Output of a DFT surrogate for real and hypothetical materials.

Formula & Symmetry & Functional & CBM effective mass [m_0] \\
\hline
monoclinic SrNaB3S6 & Cc, No. 9 & ML-r²SCAN & 3 \\
tetragonal TcFr2Cl5Br & I4mm, No. 107 & ML-r2SCAN+rVV10 & 5 \\
Rb3Na9At4O4 & P21/c & ML-r²SCAN & 0.3 \\
monoclinic Bi2Ba6AsP & P21/c, No. 14 & ML-r2SCAN+rVV10 & 0.22 \\
monoclinic Bi2Te3 & C2/m, No. 12 & ML-r2SCAN+rVV10 & 0.17 \\
tetragonal AuK5O2Te & P4/mmm, No. 123 & ML-r²SCAN & 1.0 \\
monoclinic Ta2Si2Hg4O11 & Cc, No. 9 & ML-r2SCAN+rVV10 & 0.7 \\
monoclinic Mg4Sr5Ba15O24 & P2, No. 3 & ML-r²SCAN & 0.8 \\
monoclinic ScBr2Cl & C2/m, No. 12 & ML-r2SCAN+rVV10 & 2.4 \\
NaTlBiCl6 & P-31c & ML-r2SCAN+rVV10 & 2.1 \\
Cs2Cd4V4O15 & P3m1 & ML-r²SCAN & 7 \\
Mg2Zn3Ti5O15 & Cc & ML-r2SCAN+U & 3 \\
rhombohedral W2Si3O12 & R3c, No. 161 & ML-r2SCAN+rVV10, without spin-orbit coupling, over all directions & 5 \\
Ag16Ge7ZrO24 & P1 & ML-r2SCAN, without spin-orbit coupling, over all directions & 0.4 \\
monoclinic Ru2NiBaO8 & C2/m, No. 12 & ML-r2SCAN+U & 5 \\
monoclinic Ag3Na2Br5Cl10 & C2/m, No. 12 & ML-r2SCAN+rVV10 & 0.9 \\
SrBiO2I & Pnma & ML-r2SCAN+rVV10 & 0.8 \\
orthorhombic TlPSe2S & Immm, No. 71 & ML-r2SCAN+rVV10 & 0.6 \\
tetragonal Ga2MgSe4 & P-42m, No. 111 & ML-r2SCAN+rVV10 & 0.19 \\
KNa3Br4 & P21/c & ML-r2SCAN+rVV10 & 0.4 \\
monoclinic PuSr2TlO6 & C2/m, No. 12 & ML-r²SCAN & 7 \\
hexagonal ThTl2F6 & P-62m, No. 189 & ML-r2SCAN+rVV10 & 0.8 \\
BaCdOsO6 & P312 & ML-r2SCAN+U & 1.2 \\
orthorhombic AlKSb4 & Pnma, No. 62 & ML-r2SCAN+rVV10 & 0.26 \\